compound, space group, system, method, frequency ω at which the normalized cumulative κL reaches 50% [1/cm]
cubic ZnNi3O4, No. 223, at 300 K, ML-r²SCAN+U, 87.4
monoclinic LiAlW2O8, No. 15, at 300 K, ML-r²SCAN, 58.8
LaPr3Sb7Br3O15, Amm2, at 300 K, ML-r²SCAN, 42.3
Si8B3P, R3m, at 300 K, ML-r²SCAN, 117
triclinic PdTiF6, No. 2, at 300 K, ML-r²SCAN, 51.7
MnRu2Se5, P21, at 300 K, ML-r²SCAN, 55.6
FeMgSe2Br, P21, at 300 K, ML-r²SCAN+rVV10, 32.3
triclinic CaSrZn2Cl8, No. 2, at 300 K, ML-r²SCAN, 30.5